Surrogate-model predictions for real and hypothetical materials.

With ML-r²SCAN+rVV10, we obtain for the Ag(110) (Fm-3m)/Mo3Cl(110) (Pm-3n) interface (remark: this method failed a lab check) a work of separation W_sep of 2.55 J m⁻².
With ML-r2SCAN meta-GGA, we obtain for AlYO3(111) surface (P-1) a specific surface energy of 1.22 J m⁻².
With ML-HSE06 with spin–orbit coupling, we obtain for the interface of Ge with ZnS0.375Se0.3125Te0.3125, (001) orientation, at the in-plane lattice constant of GaAs (remark: this method failed a lab check) a CBO (second layer − the first layer) of 0.18 eV.
With ML-r²SCAN+rVV10 with HSE06 band edges, we obtain for antisite Ag on the Mg sublattice in AgMg2AlSe4 (I-42m) (remark: further charges may be stable) a (−1/0) acceptor level above the valence band of 1.04 eV.